Approximate values from a learned model for real and hypothetical materials (not calculations).

| Compound | Symmetry | Method | Result |
|---|---|---|---|
| orthorhombic Pd3As | Cmcm, #63 | ML-r²SCAN | plasmonic quality factor −ε1/ε2 at 633 nm 0.27 |
| orthorhombic Ba2CrO5 | Pnma, #62 | ML-r²SCAN | predicted dE_g^dir/d ln V 1.32 eV |